Estimates, from a fitted model

Columns: ML-estimated fundamental band gap [eV]; ML-estimated volume per atom [Å³]; ML-estimated highest optical phonon frequency [cm⁻¹]; ML-estimated thermal conductivity [W m⁻¹ K⁻¹]; ML-estimated linear expansion coefficient [10⁻⁶/K]
Bi₃.₇₅Sb₀.₂₅Te₃Se₃I₀.₀₁₁: 0.27 31 163 0.74 16
Ta₂Y₂PbO₉: 3.86 13.2 840 1.47 8
GeAsN₃: 3.31 13.1 968 20.6 7.0
GdO₆TeY: 4.41 13.5 731 3.69 6.9
Sn₀.₀₄Hf₀.₉₆S₃: 2.04 21 510 4.24 11
CuGaS₁.₁Se₀.₉: 2.11 20 349 3.78 9
Cr₃P₅W₂O₂₁: 2.06 12.0 1191 5.5 5.7
In₂FeTe₄: 0.92 32 201 1.67 9
SbP₀.₈As₀.₂O₄: 4.12 13.7 1107 1.94 14
Te₀.₈S₀.₂IF₃: 2.71 23 695 0.67 30
Cs₀.₇₄Rb₀.₂₆InS₂: 3.29 32 358 0.93 21
RbMnH₄O₂F₃: 5.46 11.7 2508 1.22 22
LaPbSI3: 2.38 36 213 0.408 22
CsInTiO₄: 4.01 18.0 842 1.82 11
NaSbP₀.₈Ge₁.₂S₆: 2.38 24 527 0.90 17
Fe0.2Ni0.8O: 3.43 9.4 490 13.6 11
Nd3MnTl3Te8: 0.64 33 173 0.60 15
Te₀.₆W₀.₄O₂: 3.11 14.8 904 2.54 11
VBiSe₁.₉₇S₀.₀₃O₈: 2.30 13.8 948 1.29 13
CsPbBr₀.₂Cl₂.₈: 2.91 35 183 0.371 28
CuGeS2: 1.86 19.2 391 3.15 9
Rb₀.₂K₀.₈F: 10.18 19.9 221 2.62 33
Ca₀.₄Cd₁.₆CsI₅: 3.33 42 191 0.266 30
VTe₂F₀.₄Cl₀.₆: 0.54 24 414 1.00 21